1. CsH<sub>2</sub>I<sub>3</sub>O<sub>9</sub> [P2<sub>1</sub>, monoclinic]: ML-DFT-r2SCAN K<sub>0</sub> 22.0 GPa
2. amorphous Ta53Al32Hf15 oxide: ML-r2SCAN+rVV10 (remark: a learned potential made the glass) Young's modulus of elasticity 110 GPa